Machine-learning estimates, not calculations

Within ML-r2SCAN+rVV10, orthorhombic NiSi (111) on top of orthorhombic Nb₂B₃ (010) is found to have a work of separation of 4.5 J/m².
I4/mmm Pt2Si(100) on P63/mmc Zr(0001) was studied in ML-r2SCAN+rVV10, where its work of separation equals 4.27 J/m².
γ′-Cu₃Al (001) on top of fcc Cu (110) was studied in ML-r2SCAN+rVV10, where its work of separation equals 3.23 J/m².
trigonal MgI₂ (01-11) on top of hexagonal CdSe (0001)A was studied in ML-r2SCAN+rVV10, where its work of separation equals 0.38 J/m².
Within ML-r2SCAN+rVV10, MAX-phase Ti₂GaN (0001) on top of orthorhombic TlF₃ (101) (remark: this method failed a lab check: work of separation) is found to have a work of separation of 8.9 J/m².
Within ML-r2SCAN+rVV10, Pm-3m TiTc(110) on P41212 SiO2(100) (remark: this method failed a lab check: work of separation) is found to have a work of separation of 2.6 J/m².
TiSi₂ (001) [Fddd] on top of rhombohedral PdCoO₂ (0001) was studied in ML-r2SCAN+rVV10, where its work of separation equals 5.77 J/m².
Within ML-r2SCAN+rVV10, CsCl-type LiTl (110) on top of cubic Ta₃Al₂C (110) is found to have a work of separation of 2.15 J/m².
Within ML-r2SCAN+rVV10, R3c LiTaO3(11-20) on Pnma TlF3(010) is found to have a work of separation of 1.94 J/m².
anti-ThCr2Si2-type Gd₂BiO₂ (101) on top of monoclinic NdNbO₄ (010) was studied in ML-r2SCAN+rVV10 (remark: this method failed a lab check: work of separation), where its work of separation equals 1.3 J/m².
Within ML-r2SCAN+rVV10, delafossite PtCoO₂ (0001) on top of cubic ZrMo₂ (110) is found to have a work of separation of 6.79 J/m².
Within ML-r2SCAN+rVV10, tetragonal TaP (103) on top of C15 MgCu₂ (110) is found to have a work of separation of 2.48 J/m².
Within ML-r2SCAN+rVV10, R-3m RbHoSe2(11-20) on R-3m RbTmS2(0001) is found to have a work of separation of 0.28 J/m².
cubic SrZrO₃ (110) on top of cubic SrS (100) was studied in ML-r2SCAN+rVV10, where its work of separation equals 0.68 J/m².
Within ML-r2SCAN+rVV10, hexagonal YGa₂ (0001) on top of cubic Nb₃Sn (111) is found to have a work of separation of 3.5 J/m².
cubic OsSi (100) on top of trigonal Sm₂O₂S (0001) was studied in ML-r2SCAN+rVV10, where its work of separation equals 1.97 J/m².
Within ML-r2SCAN+rVV10, AlB2-type YSi₂ (10-10) on top of B1 KI (100) (remark: this method failed a lab check: work of separation) is found to have a work of separation of 0.28 J/m².
Within ML-r2SCAN+rVV10, rhombohedral RbNdO₂ (10-14) on top of tetragonal ZnGa₂S₄ (100) is found to have a work of separation of 0.64 J/m².
cubic TaC (100) on top of rhombohedral As (0001) was studied in ML-r2SCAN+rVV10, where its work of separation equals 0.99 J/m².
hexagonal WN (0001) on top of L-Mg₂NF (100) was studied in ML-r2SCAN+rVV10 (remark: this method failed a lab check: work of separation), where its work of separation equals 2.38 J/m².
Within ML-r2SCAN+rVV10, rocksaline MgMoN₂ (10-10) on top of orthorhombic RuP₂ (010) is found to have a work of separation of 1.98 J/m².
Within ML-r2SCAN+rVV10, I-4 ZnGa2S4(100) on P-421m AgYTe2(001) is found to have a work of separation of 0.3 J/m².
Within ML-r2SCAN+rVV10, antiperovskite Ti₃AlC (100) on top of rutile IrO₂ (110) is found to have a work of separation of 4.84 J/m².
Within ML-r2SCAN+rVV10, D88 Ti₅Si₃ (10-11) on top of trigonal MgI₂ (0001) (remark: this method failed a lab check: work of separation) is found to have a work of separation of 0.48 J/m².
cubic CaS (100) on top of cubic BP (100) was studied in ML-r2SCAN+rVV10, where its work of separation equals 0.9 J/m².
orthorhombic Rb₂ZnCl₄ (010) on top of orthorhombic PbBr₂ (101) was studied in ML-r2SCAN+rVV10, where its work of separation equals 0.36 J/m².
Within ML-r2SCAN+rVV10, tetragonal Sn (100) on top of rock-salt KF (100) (remark: this method failed a lab check: work of separation) is found to have a work of separation of 0.21 J/m².
orthorhombic Sr₃Sn₂O₇ (100) on top of tetragonal Ca₂ZnN₂ (001) was studied in ML-r2SCAN+rVV10, where its work of separation equals 0.77 J/m².
cubic PbS (110) on top of orthorhombic Ag₂SeO₄ (001) was studied in ML-r2SCAN+rVV10, where its work of separation equals 0.65 J/m².
rhombohedral Bi₄Se₃ (0001) on top of bcc Nb (111) was studied in ML-r2SCAN+rVV10, where its work of separation equals 2.97 J/m².
Within ML-r2SCAN+rVV10, P42/mnm MgF2(101) on Fd-3m Ge(100) is found to have a work of separation of 0.45 J/m².
Within ML-r2SCAN+rVV10, hexagonal Hf₅Si₃ (10-11) on top of fcc Pt (110) is found to have a work of separation of 5.78 J/m².